Estimates, from a fitted model

For each compound: ML-estimated total thermal conductivity [W/(m K)]; ML-estimated volume per atom [Å³]; ML-estimated fusion temperature [K]; ML-estimated bulk modulus K [GPa]
BaSbZr: 2.60 32.3 1920 43.9
Br<sub>11</sub>Na<sub>3</sub>Pb<sub>2</sub>RbY: 0.301 32.8 734 15.0
Zn0.4Hg0.6Te [F-43m]: 1.08 31.2 1054 43.7
K<sub>2</sub>PdSe<sub>2</sub>: 1.68 27.1 1018 31.8
Cl<sub>12</sub>NNbP<sub>2</sub>: 1.01 27.1 351 8.2
Pd12P7Pr2: 9.1 15.67 1450 146
CeOPSe<sub>2</sub>: 1.23 22.5 1306 50
CsMg<sub>0.2</sub>W<sub>1.8</sub>O<sub>6</sub>: 1.65 15.61 1294 75
Sc<sub>0.04</sub>Al<sub>0.96</sub>N: 27.1 10.58 2561 199
Os<sub>0.45</sub>Ni<sub>2.55</sub>Te<sub>2</sub>: 9.5 17.92 1287 69
Mg2Ge0.5Si0.5: 4.09 21.5 1338 54
Tl3TaSe4: 0.339 30.4 896 22.2
CrI<sub>6</sub>LiNa<sub>2</sub>: 0.500 34.0 688 15.3
LaB<sub>2.93</sub>Ga<sub>2.93</sub>: 28.7 14.43 1601 118
BaBAs<sub>0.25</sub>Os<sub>0.75</sub>F<sub>10</sub>: 1.13 14.52 611 22.2
monoclinic Ba<sub>3</sub>GaSb<sub>3</sub> [P2<sub>1</sub>/c]: 0.88 37.6 1340 30.7